Estimated by a model fitted to DFT

P4/mbm V3B2(100) on Pm-3m SrHg(110) by ML-estimated r2SCAN+rVV10 -> ideal work of separation 2.51 J/m^2
Immm Rb2PtS2(001) on P4/nmm BaHBr(001) by ML-estimated r2SCAN+rVV10 -> ideal work of separation 0.22 J/m^2